ML estimates for real and hypothetical materials:

1. GeIn7IrO8 in P2/m: ML-HSE06 electronic permittivity 6.20
2. CaLaO5ScSr in P-1: ML-HSE06 electronic permittivity 3.78
3. Al2Te3 (aluminium telluride) in Cmcm: ML-r2SCAN electronic permittivity by r2SCAN 6.52
4. MnNb2Ni2O8 in C2/c: ML-HSE06, on the structure from r2SCAN+U electronic permittivity 4.85
5. CaNiO9Ti3Zn in P3: ML-r2SCAN+U and HSE06 electronic permittivity 4.64
6. HgBe3Te4 in P-43m: ML-r2SCAN electronic permittivity by r2SCAN 8.1
7. perovskite cerium(III) vanadium(III) oxide in Pnma: ML-r2SCAN+U and HSE06 electronic permittivity 5.25
8. Mg3ZnTe3Se in P42/mmc: ML-r2SCAN electronic permittivity by r2SCAN 5.28
9. ordered MgSe0.8Te0.2 in Immm: ML-HSE06 electronic permittivity 6.26
10. CaLaMnO6Sb in P-1: ML-r2SCAN0 electronic permittivity 3.78
11. Li2MnO8Sn3 in R-3m: ML-HSE06 electronic permittivity 3.42
12. ordered Hg0.25Cd0.75Te in Pmn21: ML-r2SCAN electronic permittivity by r2SCAN 8.3
13. Ba3S9U2V in P-3m1: ML-HSE06 electronic permittivity 8.1
14. FrTaVO5F in Cc: ML-r2SCAN electronic permittivity by r2SCAN 3.96
15. Ca2O6TiZr in F222: ML-r2SCAN electronic permittivity by r2SCAN 4.45
16. CInNS in P63mc: ML-HSE06 electronic permittivity 4.46